# Neural-network predictions for known or invented materials (not calculations)

ML-DFT (r2SCAN) run on Ca3Al3AuSe2 (space group P-62m) finished: ωp = 2.8 eV
ML-DFT (r2SCAN) run on Zr2AgSn12Pd4 (space group #5) finished: ωp = 3.1 eV